Machine-learning estimates, not calculations

| Compound | Functional | Remark | W_sep [J m⁻²] |
|---|---|---|---|
| P4/mmm SrNb4O6(001)/P6_3mc CuI(10-10) stack | ML-r²SCAN+rVV10 | this method failed a lab check: work of separation | 0.8 |
| Pm-3m ZrRh3(111)/R-3 CaSnO3(0001) stack | ML-r²SCAN+rVV10 | this method failed a lab check: work of separation | 1.3 |
| I4/m Hf5Te4(110)/R-3m TlBiS2(10-14) stack | ML-r²SCAN+rVV10 | this method failed a lab check: work of separation | 0.9 |
| Cmcm YSi(010)/Pbcn W2C(010) stack | ML-r²SCAN+rVV10 | - | 3 |